Q: What does ML-r²SCAN give for Pd2BaAs4 in #71?
A: The minimum plasma frequency is 2.6 eV.

Q: What does ML-r²SCAN give for Au4NiInMn2 in #15?
A: The minimum plasma frequency is 4.9 eV.

Task: estimate the ML-r²SCAN result for La6ZnBi in I4/mmm.
Answer: minimum plasma frequency 1.8 eV

Q: What does ML-r²SCAN give for TiCr4Cu3SiMo in #81?
A: The minimum plasma frequency is 1.2 eV.